Surrogate-model predictions

Calculations on Pm-3m PrHg(110) on P-3m1 Ta2C(0001) with ML-r2SCAN+rVV10 yield a work of separation of 2.84 J/m².
Calculations on monoclinic Ca₃WO₆(010) deposited on hexagonal WS₂(0001) with ML-r2SCAN+rVV10 yield a work of separation of 0.37 J/m².
Calculations on cubic Nb₃Sn(111) deposited on rhombohedral YOF(0001) with ML-r2SCAN+rVV10 (remark: this method failed a lab check: work of separation) yield a work of separation of 0.84 J/m².
With ML-r2SCAN+rVV10, we obtain for hexagonal C(0001) deposited on rhombohedral RbLuSe₂(0001) (remark: this method failed a lab check: work of separation) a work of separation of 0.23 J/m².
Calculations on Fm-3m Li3Sb(111) on Fm-3m PbTe(111) with ML-r2SCAN+rVV10 yield a work of separation of 0.99 J/m².
Calculations on a Rh(111) coating on C(110) (diamond type) with ML-r2SCAN+rVV10 (remark: this method failed its lab check) yield a work of separation of 5.02 J/m².
Calculations on orthorhombic ZrGe(001) deposited on orthorhombic Ni₂Ge(100) with ML-r2SCAN+rVV10 yield a work of separation of 3.1 J/m².
Calculations on cubic BaMoO₃(110) deposited on orthorhombic Sb₂S₃(100) with ML-r2SCAN+rVV10 (remark: this method failed a lab check: work of separation) yield a work of separation of 0.88 J/m².
Calculations on rhombohedral Tl₂O(0001) deposited on hexagonal LaSeF(101̄0) with ML-r2SCAN+rVV10 yield a work of separation of 0.28 J/m².
Calculations on hexagonal NbN(101̄2) deposited on cubic AlAs(110) with ML-r2SCAN+rVV10 (remark: this method failed a lab check: work of separation) yield a work of separation of 2.98 J/m².
With ML-r2SCAN+rVV10, we obtain for P21/c MoO2(010) on Fd-3m Ge(100) (remark: this method failed a lab check: work of separation) a work of separation of 1.33 J/m².
With ML-r2SCAN+rVV10, we obtain for a Nb(110) coating on rock salt-structured NbC(001) (remark: this method has passed no lab check, and failed one on pairs that react) a work of separation of 3.65 J/m².
Calculations on cubic ThN(100) deposited on cubic YSe(100) with ML-r2SCAN+rVV10 yield a work of separation of 1.01 J/m².
Calculations on tetragonal MnIr(101) deposited on cubic Cu(100) with ML-r2SCAN+rVV10 yield a work of separation of 3.45 J/m².
With ML-r2SCAN+rVV10, we obtain for hexagonal Co(0001) deposited on orthorhombic BaCO₃(100) (remark: this method failed a lab check: work of separation) a work of separation of 0.51 J/m².
Calculations on cubic SiGe(110) deposited on orthorhombic ScAlN₂(110) [wurtzite (10-10)] with ML-r2SCAN+rVV10 yield a work of separation of 1.73 J/m².